{"formula": "CuSiTi", "sg": "No. 163", "xc": "ML-r²SCAN", "plasma energy ħω_p [eV]": 2.70}
{"formula": "Fm-3m LaMg3(100)/I4/mcm thallium indium diselenide (110) interface", "xc": "ML-r2SCAN+rVV10", "remark": "this method failed a lab check", "work of separation per unit area [J/m2]": 1.26}
{"formula": "AgMo3O10Rb", "sg": "No. 62", "xc": "ML-r²SCAN", "hole effective mass [m₀]": 9.1}
{"formula": "InAs1−xPx (x = 0.3125)–indium phosphide heterointerface, coherently strained to (001)-oriented AlP0.3125Sb0.6875", "xc": "ML-HSE06 + SOC", "remark": "this method failed a lab check", "conduction band step from InAs0.6875P0.3125 to InP [eV]": 0.32}
{"formula": "C8H7Br2NO", "sg": "P21/c", "xc": "ML-r2SCAN+rVV10", "electron effective mass m* [m₀]": 4.9}
{"formula": "MoNb2Ta2Ti4", "sg": "No. 2", "case": "(22-1) facet", "xc": "ML-r²SCAN", "work function φ [eV]": 4.56}
{"formula": "SnY5", "sg": "No. 160", "xc": "ML-r²SCAN", "predicted VBM–CBM gap [eV]": 0.00}
{"formula": "InNb2O8Sc", "sg": "No. 14", "xc": "ML-HSE", "predicted VBM–CBM gap [eV]": 4.85}
{"formula": "Ba2PF", "sg": "R-3m", "case": "at 300 K", "xc": "ML-r2SCAN+rVV10", "lattice thermal conductivity without isotope scattering [W m-1 K-1]": 2.14}
{"formula": "Ge5Te3", "sg": "Cmcm", "xc": "ML-r2SCAN+rVV10", "elastic shear modulus [GPa]": 25.1}
{"formula": "P63/mmc carbon(0001)/R3m molybdenum disulfide (0001)", "xc": "ML-r2SCAN+rVV10 with HSE06 band edges", "remark": "this method failed a lab check", "electron Schottky barrier [eV]": 0.43}
{"formula": "Bi2O7Ti2", "sg": "No. 12", "case": "hydrogen in an interstitial position", "xc": "ML-DD-RSH-CAM", "remark": "further charges may be stable", "(+1/0) thermodynamic transition level above the valence band edge [eV]": 3.52}
{"formula": "CdS1−xSex (x = 0.6875)–AlAs1−xSbx (x = 0.75) heterointerface, coherently strained to (001)-oriented AlP0.3125Sb0.6875", "xc": "ML-HSE06 + SOC", "remark": "this method failed a lab check", "valence band step from AlAs0.25Sb0.75 to CdS0.3125Se0.6875 [eV]": -1.23}
{"formula": "MnNaO2", "sg": "No. 141", "xc": "ML-r2SCAN+U", "hole effective mass [m₀]": 3.4}
{"formula": "C2TaTi", "sg": "No. 123", "case": "(103) facet", "xc": "an ML model of the study of adsorption in HSE06 (starting from r2SCAN's structures)", "DFT-HSE06 adsorption energy of atomic oxygen [eV]": 0.37}
{"formula": "LaLuMgIn", "sg": "F-43m", "xc": "ML-r²SCAN", "incompressibility [GPa]": 50.5}